Estimates for ideal, clean interfaces

Within ML-estimated r²SCAN+rVV10, a tetragonal Ti2N(111)/hexagonal Pt2Ge(10-10) stack is found to have a work of separation per unit area of 4.36 J/m².
Within ML-estimated r²SCAN+rVV10, I4/mcm Fe2B(211) on Fm-3m ScS(100) is found to have a work of separation per unit area of 2.04 J/m².